Machine-learning estimates, not calculations

Crystal; Functional; Remark; Work of separation per unit area [J/m2]
YPt3(100)/V3B2(110) interface; surrogate r2SCAN+rVV10; -; 5.56
AlAs(110)/LiBr(100) interface; surrogate r2SCAN+rVV10; -; 0.39
Ru(10-10)/Zr2Si(211) interface; surrogate r2SCAN+rVV10; -; 5.16
Cu(100)/LaOS(110) interface; surrogate r2SCAN+rVV10; this method failed a lab check: work of separation; 1.1
TaIr3(111)/GaAsO4(0001) interface; surrogate r2SCAN+rVV10; this method failed a lab check: work of separation; 2.16
Pm-3m VTc(110) on Pmmn Cu3Ge(001); surrogate r2SCAN+rVV10; -; 3.58
HfRu(100)/GeS(100) interface; surrogate r2SCAN+rVV10; this method failed a lab check: work of separation; 2.68
Mg2Sn(111)/TlBiS2(0001) interface; surrogate r2SCAN+rVV10; -; 0.33
NbO(100)/NdS(100) interface; surrogate r2SCAN+rVV10; -; 2.29
Sn(100)/Ag(110) interface; surrogate r2SCAN+rVV10; -; 1.6
P-3m1 Ag2F(10-10) on F-43m ZnSe(110); surrogate r2SCAN+rVV10; this method failed a lab check: work of separation; 1.15
Fm-3m Th(110) on Pnnm Zr2Se(110); surrogate r2SCAN+rVV10; -; 2.47
ScPt(110)/BeAl2O4(100) interface; surrogate r2SCAN+rVV10; this method failed a lab check: work of separation; 2.71
Sr4P2O(110)/KBrO3(11-20) interface; surrogate r2SCAN+rVV10; -; 0.61
Sb2Te(0001)/ZrRh3(111) interface; surrogate r2SCAN+rVV10; -; 2.12
P4/mmm CoPt(100) on P6/mmm ScB2(11-20); surrogate r2SCAN+rVV10; -; 4.61